ML-r²SCAN+rVV10 predicts that a Ca3Sb4Y2(10-11) slab (R3) (from the bulk band edges) has an ionization energy of 3.6 eV.
ML-RPBE predicts that a PtRu2V(103) slab (P4/mmm) has an adsorption energy of H by RPBE of -0.6 eV.
ML-r²SCAN with HSE06 band edges predicts that the Si(001)–LaIr2 interface (remark: this method failed a lab check) has an electron barrier of 0.5 eV.
ML-HSE gives interstitial Cs (Cs_i) in CsH3KRb (P2_1/m) (remark: further charges may be stable) a transition level above valence band (+1/0) of 3.7 eV.
ML-r²SCAN+rVV10 with HSE06 band edges gives PbF2(110) [Fm-3m] on SnO2(100) [P4_2/mnm] a valence offset (film less substrate) of 0.2 eV.
ML-r²SCAN with hybrid band edges predicts that 4H-SiC with an a-Ti0.8Zr0.2O2 overlayer (remark: a learned potential made the glass; this method failed a lab check) has an electron barrier of -0.4 eV.
an ML model of a learned potential gives amorphous Si71Al29 oxynitride with 27% N a density of 2.6 g/cm³.
ML-r²SCAN predicts that Os2PaRe2V (C2/m) has a shear modulus of 78 GPa.
ML-r²SCAN gives HfMg4Pt5 (P4/mmm) an estimated band gap of 0.0 eV.
ML-r²SCAN gives a dilute S solute in Sn (I41/amd) a heat of solution from its element of 0.0 eV.
ML-r²SCAN gives N6Ta5 (P6_3/mcm) a plasma frequency of 3.0 eV.
ML-r²SCAN on a learned potential's paths gives interstitial As diffusion in AsBiSr3 (P2_1/c) (path: the easiest) a migration barrier of 0.8 eV.
ML-r²SCAN predicts that Tl3Hf on amorphous HfO2 (remark: a learned potential made the glass; this method failed a lab check) has an effective work function of 3.6 eV.
ML-r²SCAN+rVV10 predicts that a Cs6Gd7(20-21) slab (P6_3/mmc) has a surface energy of 0.3 J/m².
ML-r²SCAN gives Ra2CuVO6 (Fm-3m) (at 300 K) an isotopically pure lattice thermal conductivity of 4 W/(m K).
ML-r²SCAN gives the (Rh_Al + Al_Rh) defect complex in Al11Rh2 (I-43m) (charge: 0) an energy to exchange two nearby atoms of 1.4 eV.
ML-r²SCAN with HSE06's shift gives amorphous Si69B19Mg12 oxynitride with 22% N (remark: a learned potential made the glass; this method failed a lab check) an estimated Tauc gap of 5.8 eV.
ML-r²SCAN predicts that GeMgO4Sr (Cc) has an estimated band gap of 4.2 eV.
ML-r²SCAN gives the (H_C + C_H) defect complex in C14H14O3 (P-1) (charge: 0) an energy to exchange two nearby atoms of 0.8 eV.
ML-r²SCAN+rVV10 predicts that a SiO2(10-10) [P3_221]/InI(010) [Cmcm] junction (remark: this method failed a lab check) has a work of separation of 1.1 J/m².
ML-r²SCAN+rVV10 gives Sc(0001) on TiSi2(010) (C49 structure) (remark: this method failed a lab check) a work of separation of 3.6 J/m².
ML-r²SCAN+rVV10 predicts that amorphous silicon yttrium boron oxide (Y/(Si+Y+B) = 0.33, B/(Si+Y+B) = 0.23) (remark: a learned potential made the glass) has a formation energy of -3.2 eV/atom.
ML-r²SCAN+U gives Mo2NaO4Rb (P2/m) an estimated band gap of 2.8 eV.
ML-r²SCAN predicts that an InN4Sc3(01-12) slab (P-3m1) (from the bulk band edges) has an ionization energy of 3.9 eV.
ML-r²SCAN gives a P3SeY4(010) slab (Cmmm) a surface energy of 0.8 J/m².
ML-r²SCAN with HSE06's shift predicts that amorphous zinc boron tungsten oxide (B/(Zn+B+W) = 0.36, W/(Zn+B+W) = 0.23) (remark: a learned potential made the glass; this method failed a lab check) has an estimated Tauc gap of 4.4 eV.
ML-r²SCAN predicts that Ga3Pr (Pm-3m) has a phonon-limited resistivity at 300 K of 23 μΩ cm.
ML-r²SCAN predicts that amorphous yttrium silicon strontium titanium oxide (Si/(Y+Si+Sr+Ti) = 0.3, Sr/(Y+Si+Sr+Ti) = 0.17, Ti/(Y+Si+Sr+Ti) = 0.05) (remark: a learned potential made the glass) has a formation energy of -3.5 eV/atom.
ML-r²SCAN gives Cu3Pd2Sc (C2/c) a plasma frequency of 4.2 eV.
ML-r²SCAN with HSE06's shift predicts that a-Te-Ge-Si (17 at.% Ge and 10 at.% Si, balance Te) (remark: a learned potential made the glass; this method failed a lab check) has an estimated Tauc gap of 0.7 eV.
ML-r²SCAN gives the (10-14) surface of LaHBrF (R-3m) (from the bulk band edges) an ionization energy of 6.5 eV.
ML-r²SCAN, quasi-harmonic to first order gives CaRh2Zn (P6_3/mmc) a mean linear thermal expansion at 300 K by r2SCAN of 11 10⁻⁶/K.